Predictions of a model fitted to DFT for possibly hypothetical materials (not simulated directly).

ML-r2SCAN+rVV10 with HSE06 band edges run on AuAlTe2 (Ibam), Te_Al (remark: further charges may be stable) finished: ε(-/0) − Ev = 0.88 eV